Rough figures, taken from calculations and perturbed at random

{"compound": "monoclinic Ga2O3", "system": "nearest-neighbor In_Ga–Li_Ga pair", "method": "approximate HSE06 hybrid DFT", "remark": "the host may rearrange around In_Ga–Li_Ga(+2)", "pairing energy (energy cost of separating the pair) for (In_Ga-Li_Ga)^•• from In_Ga^× + Li_Ga^• + h⁺ [eV]": -0.22}
{"compound": "quartz (SiO2)", "space_group": "P3_221", "system": "nearest-neighbor F_O–Ge_Si pair", "method": "approximate HSE06 hybrid DFT", "pairing energy (energy cost of separating the pair) for (F_O-Ge_Si)^• from F_O^• + Ge_Si^× [eV]": -0.08}
{"compound": "Cu2O", "space_group": "Pn-3m", "system": "vacancy of Cu next to a vacancy of O", "method": "approximate HSE06 hybrid DFT", "pairing energy (energy cost of separating the pair) for n-type limit, EF = Ec [eV]": -0.48}
{"compound": "InGaZnO4", "space_group": "P2/m", "system": "Ga on Zn's site next to a vacancy of Zn, an ordered alloy", "method": "approximate HSE06 hybrid DFT", "remark": "the host may rearrange around v_Zn(0)", "pairing energy (energy cost of separating the pair) for neutral pair from neutral constituents [eV]": 1.73}
{"compound": "diamond-cubic Ge", "system": "silver interstitial migration, charge state +1", "method": "approximate HSE06 hybrid DFT", "ΔEm for 3D migration [eV]": 0.19}
{"compound": "fluorite-type CoSi2", "system": "hydrogen interstitial migration", "method": "approximate r2SCAN meta-GGA", "ΔEm for 3D migration [eV]": 0.05}
{"compound": "MgO", "space_group": "Fm-3m", "system": "nearest-neighbor N_O–Sc_Mg pair", "method": "approximate HSE06 hybrid DFT", "pairing energy (energy cost of separating the pair) for (N_O-Sc_Mg)^•• from N_O^• + Sc_Mg^• [eV]": -0.97}
{"compound": "beta-Si3N4", "system": "nearest-neighbor Hf_Si–Mg_Si pair", "method": "approximate HSE06 hybrid DFT", "trap level Et − Ev (0/-) [eV]": 0.87}
{"compound": "zinc-blende GaP", "system": "chromium interstitial migration, charge state +1, unpaired electrons: 5", "method": "approximate HSE06 hybrid DFT", "ΔEm for 3D migration [eV]": 0.37}
{"compound": "diamond cubic Si", "space_group": "Fd-3m", "system": "C on Si's site next to interstitial H", "method": "approximate HSE06 hybrid DFT", "pairing energy (energy cost of separating the pair) for (C_Si-H_i)′ from C_Si^× + H_i′ [eV]": 0.64}
{"compound": "ferroelectric orthorhombic HfO2", "system": "nearest-neighbor Si_Hf–O_i pair", "method": "approximate HSE06 hybrid DFT", "pairing energy (energy cost of separating the pair) for (Si_Hf-O_i)^• from Si_Hf^• + O_i^× [eV]": 1.28}
{"compound": "zinc-blende ZnSe", "system": "nearest-neighbor Al_Zn–H_i pair", "method": "approximate HSE06 hybrid DFT", "trap level Et − Ev (2+/0) [eV]": 1.1}
{"compound": "rhombohedral LaAlO3", "system": "tin interstitial migration, charge state +4", "method": "approximate r2SCAN meta-GGA", "remark": "In r2SCAN a form with the displaced host atom further from the guest, or the host further rearranged, lies up to 0.5 eV below the lowest compact form", "ΔEm for 3D migration [eV]": 2.53}
{"compound": "zinc-blende ZnTe", "system": "vacancy-mediated copper diffusion on the zinc sublattice, charge state -2, unpaired electrons: 1", "method": "approximate r2SCAN meta-GGA", "remark": "At the lowest form or the saddle a carrier is only weakly bound, and spreads over much of the supercell", "ΔEm for 3D migration [eV]": 1.83}
{"compound": "ordered ferroelectric HfZrO4", "system": "helium interstitial migration, charge state 0", "method": "approximate r2SCAN meta-GGA", "ΔEm for migration in the (0 1 0) plane [eV]": 1.02}
{"compound": "alpha-Al2O3", "system": "nearest-neighbor C_O–N_O pair", "method": "approximate HSE06 hybrid DFT", "pairing energy (energy cost of separating the pair) for (C_O-N_O)^• from C_O^• + N_O^× [eV]": 2.83}
{"compound": "2H-MoS2", "space_group": "P63/mmc", "system": "F on S's site next to N on S's site", "method": "approximate HSE06 hybrid DFT", "pairing energy (energy cost of separating the pair) for (F_S-N_S)′ from F_S^× + N_S′ [eV]": 0.28}
{"compound": "ordered zinc-blende InGaAs2", "system": "vacancy-mediated phosphorus diffusion on the arsenic sublattice, charge state +1", "method": "approximate r2SCAN meta-GGA", "ΔEm for migration in the (0 0 1) plane [eV]": 2.25}
{"compound": "rutile GeO2", "system": "vacancy-mediated sulfur diffusion on the oxygen sublattice, charge state 0", "method": "approximate HSE06 hybrid DFT", "ΔEm for 3D migration [eV]": 3.58}
{"compound": "zircon-type HfSiO4", "system": "point defect N_O", "method": "approximate HSE06 hybrid DFT", "trap depth Ec − Et (0/-) [eV]": 4.55}
{"compound": "zinc-blende GaAs", "space_group": "F-43m", "system": "nearest-neighbor Cu_Ga–Zn_Ga pair", "method": "approximate HSE06 hybrid DFT", "trap level Et − Ev (-/2-) [eV]": -0.33}
{"compound": "4H-SiC", "system": "nearest-neighbor Ti_Si–V_C pair", "method": "approximate HSE06 hybrid DFT", "trap level Et − Ev (-/2-) [eV]": 2.39}
{"compound": "monoclinic ZrO2", "system": "nearest-neighbor Ga_Zr–Si_Zr pair", "method": "approximate HSE06 hybrid DFT", "pairing energy (energy cost of separating the pair) for (Ga_Zr-Si_Zr)^× from Ga_Zr^× + Si_Zr^× [eV]": 0.86}
{"compound": "zinc-blende InP", "system": "nearest-neighbor S_P–H_i pair", "method": "approximate HSE06 hybrid DFT", "pairing energy (energy cost of separating the pair) for n-type limit, EF = Ec [eV]": 0.76}